# Properties predicted by machine learning for known or invented materials (not simulated directly)

At the ML-DFT-r2SCAN level, ZnSc3GaAl2O10 (P2/m, no. 10) shows a bulk modulus of 183 GPa.
At the ML-DFT-r2SCAN level, Hg3GaAlSe6 (R3, no. 146) shows a bulk modulus of 34.6 GPa.
According to ML-DFT-r2SCAN, Ca4NiGa3 (Pmm2, no. 25) has a bulk modulus of 40.0 GPa.
According to ML-DFT-r2SCAN, TaV6Fe2Ir3 (Pmm2, no. 25) has a bulk modulus of 226 GPa.